At the ML-r²SCAN level, ordered GaAs0.875P0.125(1 0 0) (space group F-43m, No. 216) shows a surface energy of 1.00 J/m2.
According to ML-r2SCAN+rVV10, NaTe(2 0 1) (space group P4/mmm, No. 123) has a surface energy of 0.36 J/m2.
At the ML-r2SCAN+rVV10 level, the (212) surface of Rh2Hg5As4 (space group P4/mnc) shows a surface energy of 0.69 J/m2.
According to ML-r²SCAN, Nb2Si(0 1 0) (space group Pnma, No. 62) has a surface energy of 2.61 J/m2.
At the ML-r²SCAN level, Ta4CSe5(0 1 0) (space group C2/m, No. 12) shows a surface energy of 0.66 J/m2.
According to ML-r2SCAN+rVV10, Bi3Te2Se2(2 0 1) (space group C2/m, No. 12) has a surface energy of 0.26 J/m2.
At the ML-r2SCAN+rVV10 level, ordered Zr0.5Ti0.5O2(0 0 1) (space group I41/a, No. 88) shows a surface energy of 1.33 J/m2.
At the ML-r²SCAN level, Zn2Ni9Mn(1 1 0) (space group P4/mmm, No. 123) shows a surface energy of 2.23 J/m2.
According to ML-r²SCAN, Ba2NiB2O6(1 1 -2) (space group C2/m, No. 12) has a surface energy of 0.58 J/m2.
According to ML-r²SCAN, the (310) surface of Sn2TiO6 (space group P42/mnm) has a surface energy of 1.35 J/m2.
At the ML-r²SCAN level, the (021) surface of SrTeO3 (space group Cc) shows a surface energy of 0.45 J/m2.
At the ML-r2SCAN+rVV10 level, the (11-20) surface of Sr3(VO4)2 (space group R-3m) shows a surface energy of 0.93 J/m2.
At the ML-r²SCAN level, In6Zn2LaSr(0 0 1) (space group I-4m2, No. 119) shows a surface energy of 0.68 J/m2.
At the ML-r2SCAN+rVV10 level, Cu3Cr3Gd15Te14(1 0 0) (space group P4/nmm, No. 129) shows a surface energy of 0.80 J/m2.
At the ML-r²SCAN level, Sn2Nb(0 0 1) (space group Fddd, No. 70) shows a surface energy of 1.10 J/m2.
According to ML-r²SCAN, the (210) surface of SrAg2Te2 (space group Pnma) has a surface energy of 0.38 J/m2.
At the ML-r2SCAN+U+rVV10 level, Mn2PbCl6(2-1-12) (space group P-31m, No. 162) shows a surface energy of 0.34 J/m2.
At the ML-r²SCAN level, the (112) surface of Pt4Cu3Ge (space group I4/mmm) shows a surface energy of 1.71 J/m2.
According to ML-r²SCAN, SnSc2Te5(1 0 5) (space group I4/mmm, No. 139) has a surface energy of 0.19 J/m2.
At the ML-GGA-PBEsol level, Ti3V5Si4Mo3(1 0 -1) (space group C2/m, No. 12) shows a surface energy of 2.77 J/m2.
According to ML-r2SCAN+rVV10, ordered Mg2Zr0.6Ti0.4O4(1 1 0) (space group Fd-3m, No. 227) has a surface energy of 1.75 J/m2.
According to ML-r2SCAN+U, MnZnSi2O6(1 1 0) (space group P21/c, No. 14) has a surface energy of 0.90 J/m2.
According to ML-r2SCAN+rVV10, ordered Hg0.5Zn0.5Te(1 0 1) (space group I-42d, No. 122) has a surface energy of 0.40 J/m2.
According to ML-r²SCAN, Pd9Fe2Nb(1 1 0) (space group Pmmm, No. 47) has a surface energy of 1.88 J/m2.
According to ML-r²SCAN, the (001) surface of Pd2SiAs (space group Pmn21) has a surface energy of 0.90 J/m2.
At the ML-r²SCAN level, In4Rh5Ta(0 0 1) (space group P4/mmm, No. 123) shows a surface energy of 1.39 J/m2.
At the ML-r²SCAN level, ordered ScSe0.75S0.25(1 1 0) (space group Cmmm, No. 65) shows a surface energy of 1.05 J/m2.
At the ML-r2SCAN+rVV10 level, the (010) surface of Ag2BaSnSe2Te2 (space group Pc) shows a surface energy of 0.39 J/m2.
At the ML-r²SCAN level, Ga6Al2C3N(0 0 1) (space group P2/m, No. 10) shows a surface energy of 0.72 J/m2.
According to ML-r²SCAN, the (100) surface of Sc4ZrRh (space group F-43m) has a surface energy of 1.43 J/m2.
According to ML-r2SCAN+rVV10, VCsSe2S(1 0 0) (space group P-1, No. 2) has a surface energy of 0.22 J/m2.
At the ML-r2SCAN+rVV10 level, Dy3RbSe5(0 0 1) (space group Pnma, No. 62) shows a surface energy of 0.58 J/m2.